Estimates for ideal, clean interfaces

compound & functional & remark & ideal work of separation [J m-2] \\
\hline
orthorhombic ScGe$_2$(021) on a NaCl-type LiI(110) substrate & estimated r2SCAN+rVV10 & this method failed a lab check: work of separation & 0.48 \\
FeB-type TiB(101) on a rhombohedral TlSbTe$_2$(11$\bar{2}$0) substrate & estimated r2SCAN+rVV10 & this method failed a lab check: work of separation & 2.42 \\
rhombohedral Sb(01$\bar{1}$5) on a rhombohedral Bi$_2$Te$_2$Se(0001) substrate & estimated r2SCAN+rVV10 & this method failed a lab check: work of separation & 0.24 \\
Pu2C3-type Y$_2$C$_3$(100) on a cubic NaBr(100) substrate & estimated r2SCAN+rVV10 & this method failed a lab check: work of separation & 0.54 \\
hexagonal MoN(10$\bar{1}$0) on an orthorhombic InGaN$_2$(100) [wurtzite (11-20)] substrate & estimated r2SCAN+rVV10 & this method failed a lab check: work of separation & 2.5 \\
P63/mmc Ti2AlN(0001) on P42/nmc ZrO2(100) & estimated r2SCAN+rVV10 & this method failed a lab check: work of separation & 2.57 \\
orthorhombic PtO$_2$(010) on an orthorhombic LaGaO$_3$(001) substrate & estimated r2SCAN+rVV10 & - & 2.73 \\
cubic Ir(110) on a cubic Ca$_3$SnO(100) substrate & estimated r2SCAN+rVV10 & this method failed a lab check: work of separation & 2.07 \\
interface between TiAl(101) and orthorhombic perovskite-structured NaTaO$_3$(001) & estimated r2SCAN+rVV10 & this method failed a lab check: a work of adhesion's change between two substrates & 1.83 \\
tetragonal Pt$_3$Ge(112) on a cubic ZnAl$_2$O$_4$(110) substrate & estimated r2SCAN+rVV10 & this method failed a lab check: work of separation & 1.46 \\
cubic Laves phase YRh$_2$(100) on a cubic ScSb(100) substrate & estimated r2SCAN+rVV10 & - & 2.16 \\
CaCu5-type ThIr$_5$(10$\bar{1}$0) on a δ-TaNi$_3$(001) substrate & estimated r2SCAN+rVV10 & - & 5.28 \\
tetragonal Sn(100) on a tetragonal InGaP$_2$(001) [zincblende (100)] substrate & estimated r2SCAN+rVV10 & this method failed a lab check: work of separation & 0.82 \\
MgCu2-type YNi$_2$(110) on a body-centered cubic Ta(110) substrate & estimated r2SCAN+rVV10 & - & 4.17 \\
R-3m Ge4As2Te7(0001) on P-62m CaAgP(10-10) & estimated r2SCAN+rVV10 & - & 0.89 \\
Pnma SrY2O4(001) on F-43m GaAs(110) & estimated r2SCAN+rVV10 & - & 0.82 \\
bcc Cr(100) on a rhombohedral PtTe(0001) substrate & estimated r2SCAN+rVV10 & - & 1.76 \\
tetragonal MnPd(110) on a hexagonal NbSi$_2$(0001) substrate & estimated r2SCAN+rVV10 & - & 3.44 \\
R3m GeTe(11-20) on Fm-3m RbH(110) & estimated r2SCAN+rVV10 & - & 0.76 \\
CsCl-type VTc(111) on a cubic Yb(110) substrate & estimated r2SCAN+rVV10 & - & 2.73 \\
hexagonal Ti(0001) on a tetragonal Bi$_2$O$_2$Se(112) substrate & estimated r2SCAN+rVV10 & this method failed a lab check: work of separation & 4.61 \\
interface between Re(0001) and Ga$_2$O$_3$(0001) (corundum type) & estimated r2SCAN+rVV10 & this method failed a lab check: a work of adhesion's change between two substrates & 1.44 \\
cubic MgPd(100) on a polar orthorhombic ZrO$_2$(100) substrate & estimated r2SCAN+rVV10 & this method failed a lab check: work of separation & 1.46 \\
TaN(11$\bar{2}$0) [P$\bar{6}$m2] on a tetragonal CuInS$_2$(103) substrate & estimated r2SCAN+rVV10 & this method failed a lab check: work of separation & 2.71 \\